Learned estimates of DFT results for possibly hypothetical materials (not simulated directly)

With ML-r2SCAN, we obtain for Ga4Ir5Ca2 (space group Fmmm) a volume-normalized absorption cross section of a small nanosphere in water (400–700 nm) of 22.2 μm²/μm³. With ML-r2SCAN, we obtain for Ag6Ga7Mg2Ba6 (space group Pmmm) a lowest plasma frequency ω_p of 1.76 eV. Calculations on InAs2PO6 (space group P3) with ML-r²SCAN+rVV10 yield a volume of 15.5 Å³/atom. With ML-r2SCAN, we obtain for AgMn2CO6 (space group P1) a universal anisotropy index (5G_V/G_R + K_V/K_R − 6) of 1.60. With ML-r2SCAN, we obtain for Mn2ZrHfGe2O10 (space group C2) a Debye temperature from the mean lattice vibrational frequency of 702 K. With ML-r²SCAN+rVV10, we obtain for Pb3SnNi3CaO12 (space group Pnma) a ρ_calc of 8.09 g cm⁻³. Calculations on Co5V2Sc (space group I4/mmm) with ML-r2SCAN yield a Drude plasma energy (maximum over directions) of 3.00 eV. With ML-r2SCAN, we obtain for NbMg2LaN4 (space group Pmn2_1) a maximum longitudinal piezoelectric strain coefficient of 11.6 pC/N. With ML-r²SCAN+U shifted to the HSE06 gap, we obtain for Fe2AlNb2Mn3O14 (space group P1) a 589 nm absorption coefficient due to k-conserving transitions of 0.1 per μm. With ML-r2SCAN, we obtain for La4SeSO4 (space group C2) an average ħω_LO of 45.2 meV. With ML-r²SCAN+rVV10, we obtain for Hf(0001) on KCl(001) (rock salt structure) a separation between the metal and substrate slabs of 2.82 Å. Calculations on NdK3P2S8 (space group P2_1/c) with ML-r²SCAN+rVV10 shifted to the HSE06 gap yield a RI at 589 nm (along c) of 2.19. With ML-r²SCAN + spin-orbit coupling, we obtain for SnKCsSe3 (space group C2/m) a magnitude of the valence-band spin splitting of 0.00 meV. With ML-r2SCAN, we obtain for InPd2SrGe (space group P4/nmm) an ε_2^inter(1.5 eV) of 15.9. Calculations on RhIrTe4 (space group P2/m) with ML-r²SCAN+rVV10 yield a width of the photon-energy range with hyperbolic dispersion of 0.000 eV. With ML-r²SCAN+rVV10 shifted to the HSE06 gap, we obtain for C12H8FeMg4 (space group C2/c) an optical birefringence (λ → ∞) of 0.209. Calculations on Y2Ge7Mo3RhAu4 (space group Cm) with ML-r2SCAN yield a lowest plasma frequency ω_p of 1.61 eV. With ML-r²SCAN+rVV10 shifted to the HSE06 gap, we obtain for MgRaBr4 (space group R-3m) a birefringence Δn at 589 nm of 0.0232. Calculations on Ba3HfMnCu9Rh3 (space group Pm) with ML-r2SCAN yield a reflectivity at 650 nm of 53.7 %. With ML-r²SCAN+U shifted to the HSE06 gap, we obtain for MnAl2Te2P6O24 (space group P2_1/c) a RI at 589 nm of 1.72. Calculations on TiMg2Bi3S8 (space group R-3m) (temp. 300 K) with ML-r2SCAN yield a median relaxation time of heat-carrying phonons of 26.8 ps. Calculations on Sn3Be4Ba3Rb2N4 (space group I4mm) with ML-r2SCAN yield a reflectance at the dip of 24.8 %. Calculations on MgRuP (space group P21/m) with ML-r2SCAN yield a g(E_F) of 0.409 per eV per atom. Calculations on Re3SI7 (space group Cm) with ML-r²SCAN+U+rVV10 yield an effective hole mass for density of states calculations of 5.2 mₑ. With ML-r2SCAN, we obtain for Al4RhCo3 (space group I4/mmm) a reflectivity at 450 nm of 41.2 %. Calculations on Tc3Hf3Cs2S8Br2Cl2 (space group P2_1/c) with ML-r²SCAN+rVV10 yield a predicted minimum vertical band gap in the presence of SOC of 0.91 eV. Calculations on PtTl2Br3F (space group Amm2) with ML-r²SCAN+rVV10 yield a predicted minimum vertical band gap in the presence of SOC of 1.23 eV. Calculations on CuYS2 (space group P2/m) (temp. 300 K) with ML-r²SCAN+rVV10 yield a lattice contribution to the thermal conductivity with 100 nm grains of 1.78 W/mK. Calculations on Ta2Er2O7 (space group C2/c) with ML-r²SCAN+U shifted to the HSE06 gap yield a RI at 589 nm of 2.37. With ML-r²SCAN+rVV10, we obtain for La4Sr2Sb3O2 (space group I4/mmm) an average speed of sound of 2.61 km/s. With ML-r2SCAN, we obtain for Pt2B3 (space group P63/mmc) a largest frequency gap in the phonon band structure of 135 cm⁻¹. With ML-r²SCAN+rVV10 shifted to the HSE06 gap, we obtain for FePbBaS3 (space group Cmcm) a predicted optical absorption onset relative to E_g of 0.141 eV.